About these data: all values are estimated by a machine-learned model of the named method and are neither calculated nor measured. Some random noise has been added.

Our ML-HSE06 estimate of the binding energy (separated minus paired, all defects neutral) for Sr on the Zr sublattice next to an interstitial Pd atom in Hf0.5Zr0.5O2 in hafnia's polar orthorhombic form, with Hf and Zr in alternate (001) planes is 4.9 eV.
We report the ML-HSE06 neutral-state binding energy for a complex of a vacancy on the O sublattice and an extra Ni atom between lattice sites at nearest-neighbour separation in Cu2O (Pn-3m) as 1.33 eV.
Evaluating the binding energy (cost of moving the two defects far apart, all species neutral) for one C atom in place of a host Sb atom in the first coordination shell of one Au atom in an interstitial position in zinc-blende GaSb with ML-HSE06 gives 0.8 eV.
ML-r2SCAN | the PtGe2/Si(110) heterointerface hosting an interstitial Pt atom (remark: an idealized interface) | segregation energy (minimum dopant energy over interface sites minus its energy within the semiconductor) | about -1.9 eV
According to ML-r2SCAN, the energy of segregation (dopant at the optimal interface site minus dopant in the semiconductor) for Al substituting for Si at the interface between VH2 and Si(001) (remark: an idealized interface) equals about -1.5 eV.
Estimated binding energy (energy released when two neutral defects form a neutral pair) for Mn on a host lattice site and a vacancy in adjacent positions in the Si lattice (ML-HSE06): 2.01 eV.
